formula & space group & system & functional & result \\
\hline
Ag₄NiV₅ & P4/mmm, tetragonal & - & ML-r2SCAN & shear elastic modulus 47.2 GPa \\
Ga2C2O7 & P21/c & (001) surface, from the bulk band edges & ML-HSE06 & IP 9.71 eV \\